Estimates, from a fitted model

For each compound: ML-estimated zero-frequency dielectric constant; ML-estimated band gap energy [eV]; ML-estimated Debye temperature Θ_D [K]
Fe<sub>2</sub>AgBr<sub>7</sub> = 7.9 1.82 135
Eu<sub>2</sub>MnCoO<sub>6</sub> = 18.7 1.25 400
GdCuO<sub>3</sub> = 26.7 1.12 422
Fe<sub>0.6816</sub>Mn<sub>2.1584</sub>O<sub>4</sub> = 15.4 1.49 497
InAs<sub>0.93</sub>P<sub>0.07</sub> = 15.3 0.44 247
PbSn0.69Ti0.31O3 = 367 3.37 323
Ba2DyPO6 = 18.1 5.66 439
BiZnO<sub>3</sub> = 28.4 1.82 312